Machine-learning estimates for possibly hypothetical materials (not simulated directly):

- hafnium dihydride in contact with aluminum nitride (000-1): ML-r2SCAN with HSE06 band edges (remark: this method failed a lab check) electron barrier height 2.35 eV
- erbium bismuthide in contact with silicon (111): ML-r2SCAN with HSE06 band edges (remark: this method failed a lab check; 4f levels left out) electron barrier height 0.39 eV
- MgGa2 in contact with indium phosphide (100): ML-r2SCAN with HSE06 band edges (remark: this method failed a lab check) electron barrier height 0.18 eV
- Ti3Sb in contact with cadmium telluride (001): ML-r2SCAN with HSE06 band edges (remark: this method failed a lab check) electron barrier height 0.37 eV
- Au2Ga in contact with gallium antimonide (110): ML-r2SCAN with HSE06 band edges (remark: this method failed a lab check) electron barrier height 0.48 eV
- manganese arsenide in contact with silicon (110), with interfacial Ir: ML-r2SCAN with HSE06 band edges (remark: this method failed a lab check) electron barrier height 0.54 eV
- vanadium tetraphosphide in contact with silicon (100), with interfacial Ge: ML-r2SCAN with HSE06 band edges (remark: this method failed a lab check) electron barrier height 0.41 eV
- Be5Au in contact with germanium (100): ML-r2SCAN with HSE06 band edges (remark: this method failed a lab check) electron barrier height 0.64 eV